Surrogate-model predictions for materials that may not exist (not first-principles results):

According to an ML model of a dielectric-dependent hybrid with spin–orbit coupling, β-(Al0.375Ga0.625)2O3/β-(In0.25Ga0.75)2O3 (substrate: β-AlGaO3(−201)) (remark: this method failed a lab check) has a CBM of β-In0.5Ga1.5O3 relative to β-Al0.75Ga1.25O3 of -0.92 eV. At the ML model of a dielectric-dependent hybrid with spin–orbit coupling level, Sr0.5Ca0.5SnO3/PbZrO3 (substrate: La0.5Y0.5Ga0.5Sc0.5O3(001)) (remark: this method failed a lab check) shows a CBM of PbZrO3 relative to Sr0.5Ca0.5SnO3 of 0.01 eV. At the ML model of a dielectric-dependent hybrid with spin–orbit coupling level, Ba0.5Sr0.5TiO3/KNbO3 on LSAT(001) (remark: this method failed a lab check) shows a CBM of KNbO3 relative to Ba0.5Sr0.5TiO3 of -0.67 eV. At the ML model of a dielectric-dependent hybrid with spin–orbit coupling level, SrZr0.75Hf0.25O3/Sr0.5Ca0.5Sn0.25Ti0.75O3 (substrate: KTa0.5Nb0.5O3(001)) (remark: this method failed a lab check) shows a CBM of Sr0.5Ca0.5Sn0.25Ti0.75O3 relative to SrZr0.75Hf0.25O3 of -1.66 eV. According to an ML model of a dielectric-dependent hybrid with spin–orbit coupling, KTa0.75Sb0.25O3/Sr0.5Ca0.5HfO3 (substrate: NdScO3(001)) (remark: this method failed a lab check) has a CBM of Sr0.5Ca0.5HfO3 relative to KTa0.75Sb0.25O3 of 2.40 eV. According to an ML model of a dielectric-dependent hybrid with spin–orbit coupling, BiAl0.5Sc0.5O3/KTa0.5Nb0.5O3 (substrate: AgNbO3(001)) (remark: this method failed a lab check) has a CBM of KTa0.5Nb0.5O3 relative to BiAl0.5Sc0.5O3 of -0.72 eV. At the ML model of a dielectric-dependent hybrid with spin–orbit coupling level, PbTiO3/K0.5Ag0.5TaO3 (substrate: K0.5Ag0.5TaO3(001)) (remark: this method failed a lab check) shows a CBM of K0.5Ag0.5TaO3 relative to PbTiO3 of 0.27 eV. At the ML model of a dielectric-dependent hybrid with spin–orbit coupling level, PbZrO3/La0.5Bi0.5LuO3 on CaZr0.75Ti0.25O3(001) (remark: this method failed a lab check) shows a CBM of La0.5Bi0.5LuO3 relative to PbZrO3 of 0.81 eV. According to an ML model of a dielectric-dependent hybrid with spin–orbit coupling, Ba0.5Pb0.5Zr0.5Sn0.5O3/Ba0.5Pb0.5HfO3 (substrate: BaSnO3(001)) (remark: this method failed a lab check) has a CBM of Ba0.5Pb0.5HfO3 relative to Ba0.5Pb0.5Zr0.5Sn0.5O3 of 0.04 eV. At the ML model of a dielectric-dependent hybrid with spin–orbit coupling level, β-AlGaO3/β-Al1.5In0.25Ga0.25O3 (substrate: β-Al1.25In0.5Ga0.25O3(−201)) (remark: this method failed a lab check) shows a CBM of β-Al1.5In0.25Ga0.25O3 relative to β-AlGaO3 of 0.21 eV. At the ML model of a dielectric-dependent hybrid with spin–orbit coupling level, LaGa0.25In0.75O3/SrHf0.5Ti0.5O3 on YAl0.5Lu0.5O3(001) (remark: this method failed a lab check) shows a CBM of SrHf0.5Ti0.5O3 relative to LaGa0.25In0.75O3 of -0.73 eV. According to an ML model of a dielectric-dependent hybrid with spin–orbit coupling, NaNbO3/SrGeO3 on LaLuO3(001) (remark: this method failed a lab check) has a CBM of SrGeO3 relative to NaNbO3 of -0.94 eV. According to an ML model of a dielectric-dependent hybrid with spin–orbit coupling, PbTiO3/KNbO3 on SrZrO3(001) (remark: this method failed a lab check) has a CBM of KNbO3 relative to PbTiO3 of -0.33 eV. According to an ML model of a dielectric-dependent hybrid with spin–orbit coupling, KTaO3/Ba0.5Pb0.5SnO3 (substrate: BaSnO3(001)) (remark: this method failed a lab check) has a CBM of Ba0.5Pb0.5SnO3 relative to KTaO3 of -0.59 eV. According to an ML model of a dielectric-dependent hybrid with spin–orbit coupling, β-Ga2O3/β-(Al0.75Ga0.25)2O3 (substrate: β-Al1.25Ga0.75O3(001)) (remark: this method failed a lab check) has a CBM of β-Al1.5Ga0.5O3 relative to β-Ga2O3 of 1.43 eV. At the ML model of a dielectric-dependent hybrid with spin–orbit coupling level, Ca0.5Pb0.5Zr0.5Ge0.5O3/Ba0.5Pb0.5SnO3 (substrate: Ba0.5Pb0.5ZrO3(001)) (remark: this method failed a lab check) shows a CBM of Ba0.5Pb0.5SnO3 relative to Ca0.5Pb0.5Zr0.5Ge0.5O3 of -2.36 eV.